Machine-learning estimates, not calculations

Q: What does surrogate r2SCAN give for mobile interstitial Br with charge +1 in zircon, ZrSiO4?
A: The hopping barrier for long-range diffusion is 0.27 eV.

Task: estimate the ML-estimated HSE06 result for I_O with a neighbouring V_O, q = +1 in ZrO2 (P21/c) (monoclinic).
Answer: long-range migration barrier 2.94 eV

Q: What does ML-predicted r2SCAN give for O_W + V_W complex in W (Im-3m) (bcc)?
A: The migration energy is 1.65 eV.

Task: estimate the ML-estimated r2SCAN result for the +1 state of F(i) in Cu2O (Pn-3m) (cuprite).
Answer: kinetic barrier to long-range diffusion 0.92 eV

Q: What does ML-estimated r2SCAN give for Ta in interstitial configuration in charge state +2 in β-Ga2O3?
A: The hopping barrier for long-range diffusion is 1.16 eV.

Task: estimate the estimated r2SCAN result for Al(In) diffusing via V(In), q = -3 in InP (F-43m) (zinc-blende).
Answer: hopping barrier for long-range diffusion 2.28 eV

Task: estimate the ML-estimated HSE06 result for Co_int with charge +1 in wurtzite ZnO.
Answer: energy barrier for diffusion (excluding formation) 0.76 eV

Task: estimate the estimated HSE06 result for Ru in interstitial configuration, q = +4 in wurtzite GaN.
Answer: hopping barrier for long-range diffusion 2.45 eV

Task: estimate the ML-predicted r2SCAN result for interstitial Co atoms, q = +2 in Al2O3 (R-3c) (corundum).
Answer: hopping barrier for long-range diffusion 3.27 eV

Q: What does ML-estimated r2SCAN give for Ga(Ag) diffusing via V(Ag) in Ag (fcc)?
A: The hopping barrier for long-range diffusion is 0.55 eV.

Q: What does surrogate HSE06 give for antimony migration by the interstitial mechanism in WSe2 (P63/mmc) (bulk 2H, charge +1)?
A: The migration barrier is 1.17 eV.

Q: What does surrogate HSE06 give for the interstitial Ag atom in charge state +2 in ZnTe (F-43m) (zinc-blende)?
A: The migration energy is 0.49 eV.

Task: estimate the surrogate r2SCAN result for vacancy-mediated Pd_C (V_C partner) in TiC (rock-salt).
Answer: migration barrier 4.57 eV

Task: estimate the ML-HSE06 result for the -1 state of Au interstitial in BN (F-43m) (zinc-blende).
Answer: energy barrier for diffusion (excluding formation) 2.43 eV

Q: What does ML-r2SCAN give for the Mn interstitial with charge +3 in GeO2 (P42/mnm) (rutile)?
A: The long-range migration barrier is 0.87 eV.

Task: estimate the ML-estimated r2SCAN result for the C_As–V_As complex in the +2 charge state in GaAs (zinc-blende).
Answer: rate-limiting migration barrier 2.33 eV

Task: estimate the ML-predicted r2SCAN result for interstitial Ca atoms with charge +2 in YF3 (Pnma) (orthorhombic).
Answer: kinetic barrier to long-range diffusion 1.78 eV

Task: estimate the ML-predicted r2SCAN result for interstitial silicon diffusion in C (Fd-3m) (diamond-cubic, charge -2).
Answer: energy barrier for diffusion (excluding formation) 3.94 eV

Task: estimate the ML-HSE06 result for Cr_C with a neighbouring V_C, q = +3 in 4H-SiC.
Answer: migration barrier 5.67 eV

Task: estimate the surrogate r2SCAN result for P_O–V_O pair in the +1 charge state in bixbyite In2O3.
Answer: migration energy 2.28 eV

Q: What does surrogate r2SCAN give for S(Ta) diffusing via V(Ta) in TaN (P-6m2) (WC-type)?
A: The migration barrier is 3.86 eV.

Task: estimate the surrogate r2SCAN result for migration of interstitial F in NiSi2 (Fm-3m) (fluorite-type).
Answer: kinetic barrier to long-range diffusion 0.68 eV

Q: What does surrogate r2SCAN give for migration of interstitial magnesium in SiGe (F-43m) (ordered zinc-blende, charge 0)?
A: The migration enthalpy is 1.32 eV.

Q: What does surrogate r2SCAN give for As on Zn moving with a neighbouring V_Zn in the +1 charge state in zinc-blende ZnS?
A: The migration energy is 2.18 eV.

Task: estimate the estimated HSE06 result for migration of interstitial bismuth in HfSiO4 (I41/amd) (zircon-type, charge +3).
Answer: rate-limiting migration barrier 1.26 eV

Task: estimate the surrogate HSE06 result for calcium migration by the interstitial mechanism in YOF (R-3m) (rhombohedral, charge +2).
Answer: migration enthalpy 1.89 eV

Q: What does ML-predicted HSE06 give for C in interstitial configuration [-2] in α-quartz SiO2?
A: The diffusion barrier is 1.75 eV.

Q: What does ML-estimated r²SCAN give for migration of the vanadium interstitial in bixbyite scandia (Ia-3) (q=+2)?
A: The migration barrier is 2.29 eV.

Task: estimate the surrogate r2SCAN result for the +1 state of Na atom at an interstitial site in MgO (Fm-3m) (rock-salt).
Answer: migration barrier 1.02 eV

Task: estimate the surrogate r2SCAN result for Ru atom at an interstitial site carrying total charge 0 in Ge (diamond-cubic).
Answer: diffusion barrier 0.65 eV

Task: estimate the ML-r2SCAN result for Re on Ir moving with a neighbouring V_Ir in Ir (Fm-3m) (fcc).
Answer: migration barrier 2.64 eV

Q: What does ML-estimated r2SCAN give for the +5 state of Ta atom at an interstitial site in LaAlO3 (R-3c) (rhombohedral)?
A: The activation energy for migration is 3.49 eV.